According to ML-r2SCAN+U, RaPbO₃ in R3̄, #148 (remark: without LO-TO splitting) has a highest optical phonon frequency at Γ of 540 cm⁻¹. At the ML-DFT-r2SCAN level, Sc2Co21Si6 in Fm-3m (remark: without LO-TO splitting) shows a highest optical phonon frequency at Γ of 404 cm⁻¹. At the ML-r2SCAN+rVV10 level, Rb₂Te₂ in P6₃/mmc, #194 (remark: without LO-TO splitting) shows a highest optical phonon frequency at Γ of 162 cm⁻¹. According to ML-DFT-r2SCAN, Sc₂GaO₄ in Immm, #71 (remark: without LO-TO splitting) has a highest optical phonon frequency at Γ of 644 cm⁻¹. At the ML-r2SCAN+rVV10 level, ordered Mg₀.₇₅Cd₀.₂₅Sb₂ in C222, #21 (remark: without LO-TO splitting) shows a highest optical phonon frequency at Γ of 247 cm⁻¹. At the ML-DFT-PBEsol level, SrGa3AlThN6 in P1 (remark: without LO-TO splitting) shows a highest optical phonon frequency at Γ of 758 cm⁻¹. At the ML-DFT-r2SCAN level, ordered Cd₀.₅Mg₀.₅S in Pna2₁, #33 (remark: without LO-TO splitting) shows a highest optical phonon frequency at Γ of 353 cm⁻¹. At the ML-DFT-r2SCAN level, Ti2CoRhAs2 in Pm (remark: without LO-TO splitting) shows a highest optical phonon frequency at Γ of 302 cm⁻¹. At the ML-r2SCAN+U level, MgFe₂(PO₄)₂F₂ in P1̄, #2 (remark: without LO-TO splitting) shows a highest optical phonon frequency at Γ of 1120 cm⁻¹. At the ML-DFT-HSE06 level, AuNdAs₂O₈ in C2/m, #12 (remark: without LO-TO splitting) shows a highest optical phonon frequency at Γ of 954 cm⁻¹. According to ML-r2SCAN+rVV10, SrAg₄O₃ in P4/mmm, #123 (remark: without LO-TO splitting) has a highest optical phonon frequency at Γ of 491 cm⁻¹. At the ML-DFT-r2SCAN level, YRhO₃ in P6₃/mmc, #194 (remark: without LO-TO splitting) shows a highest optical phonon frequency at Γ of 669 cm⁻¹. According to ML-DFT-r2SCAN, Ca₂Rh₃Si₅ in Ibam, #72 (remark: without LO-TO splitting) has a highest optical phonon frequency at Γ of 403 cm⁻¹. At the ML-DFT-r2SCAN level, GaPt3 in Pmmn (remark: without LO-TO splitting) shows a highest optical phonon frequency at Γ of 211 cm⁻¹. At the ML-r2SCAN+U level, Ra₂Cu₂VF₁₂ in P1̄, #2 (remark: without LO-TO splitting) shows a highest optical phonon frequency at Γ of 614 cm⁻¹. According to ML-DFT-r2SCAN, La₂LuBi₃WO₁₂ in Cc, #9 (remark: without LO-TO splitting) has a highest optical phonon frequency at Γ of 807 cm⁻¹. At the ML-HSE06+D3 level, Sb2S3 in Pnma (remark: without LO-TO splitting) shows a highest optical phonon frequency at Γ of 353 cm⁻¹. According to ML-DFT-r2SCAN, Sr₆BaSn(BO₃)₆ in P1̄, #2 (remark: without LO-TO splitting) has a highest optical phonon frequency at Γ of 1365 cm⁻¹. At the ML-DFT-r2SCAN level, K₃GdAs₂O₆ in P3̄m1, #164 (remark: without LO-TO splitting) shows a highest optical phonon frequency at Γ of 819 cm⁻¹. At the ML-DFT-r2SCAN level, Ca₂Mg₄Ti₄SeO₁₃ in P1̄, #2 (remark: without LO-TO splitting) shows a highest optical phonon frequency at Γ of 766 cm⁻¹. At the ML-r2SCAN+rVV10 level, ordered Al₁.₅Ga₁.₅Te₄ in R3̄m, #166 (remark: without LO-TO splitting) shows a highest optical phonon frequency at Γ of 336 cm⁻¹. At the ML-DFT-r2SCAN level, TlHC₄O₄I₂ in P1, #1 (remark: without LO-TO splitting) shows a highest optical phonon frequency at Γ of 2658 cm⁻¹. According to ML-r2SCAN+U, LaMoO₄ in P2/c, #13 (remark: without LO-TO splitting) has a highest optical phonon frequency at Γ of 791 cm⁻¹. At the ML-DFT-r2SCAN level, HAlO2 in C2 (remark: without LO-TO splitting) shows a highest optical phonon frequency at Γ of 2997 cm⁻¹.